Neural-network predictions for possibly hypothetical materials (not calculations)

crystal; symmetry; theory; minimum lattice thermal conductivity [W/(m K)]
Tl6MoO12; R-3; ML-r²SCAN; 0.82